None of the values below was calculated or measured; each is a machine-learned estimate of what the named method would yield. Some random noise has been added.

System: one Se atom in place of a host Ge atom in the interfacial region of TaGe2/Ge (111) (remark: an idealized interface); functional: surrogate r²SCAN; dopant segregation energy: -2.8 eV.
Property: relaxed work of separation; system: Rh (001) on monazite-structured LaPO4 (010) with Mn at a dose of 2.3e14 cm^-2 where the two meet (remark: this method failed a lab check: a work of adhesion's change between two substrates); surrogate r2SCAN+rVV10 value: 1.2 J m⁻².
Method: surrogate HSE; property: binding energy (neutral defects, positive means attraction); structure: a cobalt dopant on a germanium site complexed with a tin dopant on a germanium site in α-quartz GeO₂ (No. 152); value: 0.9 eV.
Turning to the W (110)/rock salt-structured ZrC (001) interface with an amount of O equivalent to 0.83 ML (remark: not checked against measurements), the surrogate r²SCAN relaxed work of separation (impurity left on the energetically preferred surface) amounts to about 0.74 J m⁻².
Entry for an overlayer of Cr (110) on Ta-terminated TaN (0001) (tungsten carbide type) with B at 13.5 atoms per nm² at the buried interface (remark: not checked against measurements): surrogate r²SCAN work of adhesion (energy per area to part the interface into relaxed surfaces, leaving the impurity where the energy is lower) = 6.2 J m⁻².
With surrogate HSE, the binding energy of the complex (isolated defects minus complex) for neutral pair from neutral constituents for vanadium on Ge's site next to interstitial N in zinc-blende SiGe (F-43m, an ordered alloy) is about 2.45 eV.
We report the surrogate r²SCAN relaxed work of separation (cost per unit area of detaching the film, with the impurity on the more favourable face) for a layer of W (110) on a substrate of C-terminated ζ-Fe2N-structured W2C (110) with 3.1e14 H atoms per square centimetre sandwiched between them (remark: not checked against measurements) as 3.81 J m⁻².
The predicted binding energy (neutral pair relative to its separate neutral parts, positive if bound) for the nearest-neighbour pair of the Ga-on-Mo substitution and the H_S substitutional defect in 1L MoS2, using surrogate HSE, is 1.7 eV.
Surrogate r²SCAN | a single C atom replacing Si in the interfacial region of Rh2Si/Si (110) (remark: an idealized interface) | dopant segregation energy | -0.66 eV
Entry for P on Cu's site next to Te on O's site in Cu2O (Pn-3m): surrogate HSE pair binding energy for neutral defects (positive if bound) = about 0.07 eV.
Going by surrogate r²SCAN, the relaxed work of separation (cost per unit area of detaching the film, with the impurity on the more favourable face) for an interface holding an amount of C equivalent to 1 ML between In (101) and C40-structured TaSi2 (11-21) (remark: not checked against measurements) should be 1.00 J m⁻².
What does surrogate HSE give for the interstitial trapping energy of a single Ti interstitial attached to a cluster of three Se substituted next to a vacancy in diamond cubic Si (remark: all defects neutral)? 1.57 eV.
Method: surrogate HSE; property: binding energy of the complex for neutral defects (energy cost of separating the pair); structure: C on N's site next to interstitial O in h-BN (P63/mmc); value: 2.3 eV.
Note that the surrogate r2SCAN+rVV10 work of adhesion (energy per area to part the interface into relaxed surfaces, leaving the impurity where the energy is lower) for an overlayer of Tl (0001) on Zr-terminated 211 MAX-structured Zr2SnC (0001) with a sheet density of 8.7e14 N atoms per cm² at the buried interface (remark: this method has passed no lab check, and failed one on pairs that react) is 0.7 J m⁻².
